Within ML-r2SCAN, Co–Mo–B metallic glass (65 at.% Co, 11 at.% Mo and 24 at.% B) (remark: a learned potential made the glass) is found to have a formation energy of 0.04 eV per atom.
Within ML-r2SCAN, Fe–Ta–Mo–B metallic glass (32 at.% Fe, 31 at.% Ta, 4 at.% Mo and 33 at.% B) (remark: a learned potential made the glass) is found to have a formation energy of -0.13 eV per atom.
a-HfSiON (25.7 at.% Hf, 11.5 at.% Si, 39.6 at.% O and 23.2 at.% N) was studied in ML-r2SCAN+rVV10 (remark: a learned potential made the glass), where its formation energy equals -2.70 eV per atom.
amorphous zinc silicon oxide (Si/(Zn+Si) = 0.15) was studied in ML-r2SCAN+rVV10 (remark: a learned potential made the glass), where its formation energy equals -1.85 eV per atom.
Within ML-r2SCAN+rVV10, amorphous Al40Hf35Si25 oxynitride with 21% N (remark: a learned potential made the glass) is found to have a formation energy of -2.88 eV per atom.
amorphous aluminum hafnium silicon oxide (Hf/(Al+Hf+Si) = 0.11, Si/(Al+Hf+Si) = 0.05) was studied in ML-r2SCAN+rVV10 (remark: a learned potential made the glass), where its formation energy equals -3.28 eV per atom.
Within ML-r2SCAN+rVV10, amorphous silicon boron titanium oxide (B/(Si+B+Ti) = 0.15, Ti/(Si+B+Ti) = 0.05) (remark: a learned potential made the glass) is found to have a formation energy of -2.93 eV per atom.
a-Ge–Si–S (44 at.% Ge, 17 at.% Si and 39 at.% S) was studied in ML-r2SCAN+rVV10 (remark: a learned potential made the glass), where its formation energy equals -0.19 eV per atom.